ML estimates

We ran ML-DFT (r2SCAN) on tetragonal Ca₃ZrTa₂Bi₃ (I4/mmm) and found that its E_f is -0.54 eV/atom.